Rough figures, taken from calculations and perturbed at random

Calculations on the nearest-neighbour configuration of interstitial H and the Ti_Si substitutional defect in beta-Si3N4 (P63/m) with approximate HSE06 yield a pair binding energy at total charge -2 of 0.07 eV. With approximate HSE06, we obtain for lanthanum in place of one hafnium atom paired with substitutional scandium on the hafnium sublattice in HfZrO4 (Pc) (an ordered alloy) a complex binding energy for total charge -2 of 0.35 eV. With approximate HSE06, we obtain for the Fe_Ga-Si_Ga complex in β-Ga2O3 a binding energy evaluated at the conduction band's bottom of 0.26 eV. With approximate HSE06, we obtain for the 1NN complex of the Sc_Ga substitutional defect with interstitial Ga in wurtzite GaN (P63mc) (remark: Sc_Ga–Ga_i(+1) has rearranged away from the named sites) a binding energy of the +1 complex of 0.21 eV.